Output of a DFT surrogate for real and hypothetical materials (not simulated directly).

compound & space group & case & method & remark & result \\
\hline
cubic BN(100)/orthorhombic AlTaO4(001) & - & - & ML-r2SCAN+rVV10 & - & shortest interatomic distance across the interface 1.41 angstrom \\
NaSbBr4 & No. 12 & - & ML-r2SCAN+rVV10 shifted to the HSE06 gap & - & birefringence at a wavelength of 589 nm 0.149 \\
Pm-3m YB6(110) on C2/c Ba2ZnO3(001) & - & - & ML-r2SCAN+rVV10 & - & dipole potential step across the interface 2.97 eV \\
CdZn3S4 & P-43m & interstitial Li, in the growth that favours it most & ML-r2SCAN with HSE06 band edges & further charges may be stable & defect formation energy at the valence band maximum (q = +1) -1.18 eV \\
MoP2 & C2/m & - & ML-r²SCAN & - & Drude plasma energy (maximum over directions) 3.41 eV \\
amorphous Hf48Ta27Nb25 oxide & - & - & ML-r2SCAN+rVV10 & a learned potential made the glass & mean bond length 2.039 angstrom \\
L21 Co2MnGe(110) contact to cubic CdSe(100) & - & - & ML-r2SCAN+rVV10 with HSE06 band edges & this method failed a lab check & ΦBp 1.12 eV \\
Ca15ZnCu2Te18 & Cc & - & ML-r2SCAN+rVV10 & - & pressure coefficient of the band gap dE_g/dP -44 meV/GPa \\